Estimated by a model fitted to DFT

Crystal & Space group & System & Method & Remark & Result \\
\hline
zinc-blende GaSb & F-43m & Zr on Ga's site next to a vacancy of Sb & estimated HSE06 hybrid DFT & shallow levels aren't counted & transition level above valence band (+2/0) 0.11 eV \\
ZnTe & - & Hf atom occupying a Zn lattice site paired with a Sn atom occupying a Zn lattice site & surrogate HSE06 hybrid DFT & - & binding energy (positive if they attract) (between neutral defects) 0.26 eV \\
rhombohedral AlLaO$_{3}$ & #167 & Co interstitial paired with a F interstitial & ML-predicted HSE06 hybrid DFT & - & binding energy (positive if they attract) (Fermi level at the conduction band's bottom) 0.3 eV \\
SiO2 & P3221 & Cr migration by the interstitial mechanism, α-quartz, charge +3 & ML-r2SCAN meta-GGA & - & migration barrier 0.53 eV \\